Note: every value here is a machine-learned estimate of the named method's result; none was calculated or measured. Some random noise has been added.

Within the estimated r2SCAN approximation, the interfacial segregation energy for a single Mn interstitial at the junction of Er3Si5 and Si(110) (remark: an idealized interface) takes the value -2.5 eV.
For Ru2Si on Ge(111) with a single Fe interstitial at the interface (remark: an idealized interface), the best-site segregation energy at the estimated r2SCAN level of theory is -2.3 eV.
The estimated r2SCAN prediction for the best-site segregation energy (interface minus semiconductor interior) of Nb at an interstitial site located at the Si(110)/TaV2 boundary (remark: an idealized interface) is -2.4 eV.
The estimated r2SCAN prediction for the minimum segregation energy (interface minus semiconductor interior, at the most favourable site) of an extra vanadium atom between lattice sites in the interfacial region of Ta2B/Si(110) (remark: an idealized interface) is -2.7 eV.
Entry for one Ni atom in an interstitial position at the plane of contact between Sc and Ge(001) (remark: an idealized interface): estimated r2SCAN interface segregation energy (lowest-energy interface site minus semiconductor bulk site) = -1.26 eV.
If estimated r2SCAN is used for an interstitial Hf atom at an interface site in the NiZn (relaxed from COD 1538139)/Si(001) stack (remark: an idealized interface), the resulting interface segregation energy (referenced to the dopant inside the semiconductor, negative if the best interface site attracts it) is -2.5 eV.
